Neural-network predictions for materials that may not exist

* stack with a mixed oxide of dysprosium (75%) and tin (25%) between amorphous SiO2 and amorphous HfO2: ML-DFT (r2SCAN) (remark: a learned potential made the glass; this method failed a lab check; the HfO2 is largely crystalline) change in threshold voltage -0.311 V
* Tl2Si2O7 in C2/m: ML-G0W0 with spin-orbit coupling estimated band gap 3.18 eV
* Y14MgFe6HgAs2Ir in P1: ML-DFT (r2SCAN) bulk modulus 61 GPa
* La2CuAuGe2 in P-6m2: ML-DFT (r2SCAN) shear modulus G 45.9 GPa
* non-crystalline Ge34As18Ga44Se4: an ML model of a learned potential ρ 4.87 g/cm^3
* 1L-SnO supported on Fe(100): ML-r2SCAN+rVV10 ideal work of separation (unrelaxed) 1.75 J/m2
* AgScSnSeS2 (010) surface in Cmcm: ML-DFT (r2SCAN) surface energy per unit area 0.25 J/m2
* ZrTaN2 in P4/mmm: ML-DFT (r2SCAN) heat of formation -1.46 eV/atom
* BaLaHf2N4 in P4mm: ML-DFT (r2SCAN) plasma frequency ω_p 2.90 eV
* La4Zn5C in Pmmn: ML-DFT (r2SCAN) estimated band gap 0.00 eV
* Sr2SBr2 in R-3m: ML-r2SCAN+rVV10 κ_L (avg., isotopically pure, 300 K, r2SCAN-BTE) 3.04 W/(m K)
* Fr3Y2Br9 in R-3c: ML-r2SCAN+rVV10 hole effective mass m_p* 2.17 mₑ
* TiPdTe5 (010) surface in Cmcm: ML-r2SCAN+rVV10 E_vac − E_F 4.93 eV
* Ba4Mn3Te2PbO17 in Pcca: ML-hybrid DFT (HSE06) estimated band gap 2.38 eV
* Hf in P63/mmc, dilute Ag impurity: ML-DFT (r2SCAN) solution energy E_sol (elemental solute reference) 0.45 eV
* Zn0.4375Cd0.5625Se/Hg0.625Zn0.375Se on CdS(001): ML-HSE06 + SOC (remark: this method failed a lab check) hole barrier from the first layer into the second layer -0.37 eV
* Ca2CdNiAs4O14 in P-1: ML-r2SCAN+U and HSE06 static ε_r 10.2
* a-Si–Al–Sc–Mg–O–N (16.4 at.% Si, 13.3 at.% Al, 5.5 at.% Sc, 3.9 at.% Mg, 53 at.% O and 7.9 at.% N): ML-DFT (r2SCAN) (remark: a learned potential made the glass) estimated gap with tail states 3.54 eV
* K2SnI6 (001) surface in I4/m: ML-r2SCAN+rVV10 surface energy per unit area 0.16 J/m2
* Ba6ZrS8 in Fm-3m: ML-r2SCAN and r2SCAN+rVV10 optical dielectric constant 4.49
* 1L-MoSSe (Se side down) supported on Zr(10-10): ML-r2SCAN+rVV10 ideal work of separation (unrelaxed) 2.02 J/m2
* CrAsS3 in Pnma, As-on-S antisite defect (AsS), under the most favorable growth conditions for the defect: ML-r2SCAN+rVV10 with HSE06 band edges (remark: further charges may be stable) defect formation energy with E_F halfway between the VBM and CBM 1.02 eV
* YMnFeB2 (105) surface in I-4m2: ML-DFT (r2SCAN) surface energy per unit area 2.12 J/m2
* monolayer PdSe2 on Sn(100): ML-r2SCAN+rVV10 with HSE06 band edges (remark: this method failed a lab check) φ_Bn 0.69 eV